Neural-network predictions for real and hypothetical materials (not first-principles results).

ML-r²SCAN run on CuGa2Mg (P4/mmm, No. 123) finished: bulk modulus B0 = 77 GPa
ML-r²SCAN run on B3Ba4N6Sr (Im-3m, No. 229) finished: bulk modulus B0 = 69 GPa
ML-r²SCAN run on F17La5Sr (Cm, No. 8) finished: bulk modulus B0 = 90 GPa
ML-r²SCAN+rVV10 run on Ba3SrHf4P8 (R-3m) finished: bulk modulus B0 = 80 GPa
ML-r²SCAN run on InPd2Zn (P3m1, No. 156) finished: bulk modulus B0 = 131 GPa
ML-r²SCAN+rVV10 run on F3FeH (P21/c, No. 14) finished: bulk modulus B0 = 50.1 GPa
ML-r²SCAN run on AuInZnZr (F-43m, No. 216) finished: bulk modulus B0 = 118 GPa
ML-PBEsol run on U2W2C3 (C2/m) finished: bulk modulus B0 = 234 GPa
ML-r²SCAN run on Ca2Cu4Ga3Ni (I4mm, No. 107) finished: bulk modulus B0 = 83 GPa
ML-PBEsol run on Y10Sb2TeS7 (Pm) finished: bulk modulus B0 = 83 GPa
ML-r²SCAN+rVV10 run on Ca2Li3N4V (C2/c, No. 15) finished: bulk modulus B0 = 92 GPa
ML-PBEsol run on B6VZr2 (P6/mmm, No. 191) finished: bulk modulus B0 = 258 GPa